ML-r2SCAN meta-GGA gives amorphous lanthanum silicon oxynitride (Si/(La+Si) = 0.22, N/(N+O) = 0.5) (remark: a learned potential made the glass) a static dielectric constant of 26.2.